# A fitted model's guesses for real and hypothetical materials (not simulated directly)

| Formula | Theory | Remark | Work of separation [J/m²] |
|---|---|---|---|
| Cu3NbSe4 (100) with a RbHoO2 (10-14) overlayer | ML-r2SCAN+rVV10 | this method failed a lab check | 0.9 |